# A fitted model's guesses

When a CdO(100) [Fm-3m]/LaRhO3(001) [Pnma] stack is calculated with ML-r2SCAN+rVV10 (remark: this method failed a lab check), the work of separation is 1.45 J/m².

We ran ML-DFT-r2SCAN on the (100) InCoMn2 surface [No. 44] and found that its work function is 4.30 eV.